# Values estimated by a neural network for materials that may not exist (not calculations)

| Formula | Space group | Theory | Width of hyperbolic range [eV] |
|---|---|---|---|
| Ho35Co14Sn21W6 | P63/mcm | ML-r²SCAN | 0.00 |